Neural-network predictions:

1. Chevrel-phase TmMo₆S₈: ML-DFT (r2SCAN) reflectance (dip in reflectance) 40.8 %
2. Hf₅Ge₃N [No. 193]: ML-DFT (r2SCAN) states at the Fermi level 0.356 per eV per atom
3. SiAg₃As₃Au₁₆Se₉ [No. 146]: ML-DFT (r2SCAN) predicted band gap with spin-orbit coupling 0.65 eV
4. Ni2BCrO4 [P-3m1]: ML-r²SCAN+U and HSE06 ionic permittivity 4.38
5. intermetallic Pd₄Sn₄Bi [No. 139]: ML-DFT (r2SCAN) Debye temperature 188 K
6. Nb2Tl3In18Se11 [P-3m1]: ML-r²SCAN+rVV10 widest phonon gap 18 cm-1
7. yttrium ruthenium germanide Y₂RuGe [No. 11]: ML-DFT (r2SCAN) spin polarisation at Fermi level 5 %
8. Tl₂PbCu(NO₂)₆ [No. 69]: ML-r²SCAN shifted to the HSE06 gap efficiency of an ideal solar cell 0.5 μm thick by direct absorption 11.7 %
9. yttrium bismuth indium oxide YBi₇In₈O₂₄ [No. 1]: ML-DFT (r2SCAN) hole Frohlich coupling 5.3
10. ZnIn2Te2O2 [P1]: ML-r²SCAN+rVV10 and r²SCAN electron Frohlich coupling 0.50
11. cesium arsenide Cs₃As [No. 194]: ML-r²SCAN+rVV10 elastic constant (C11) 21 GPa
12. intermetallic Pt₆LiZn₅ [No. 71]: ML-DFT (r2SCAN) sunlight absorbed by an opaque piece 34.8 %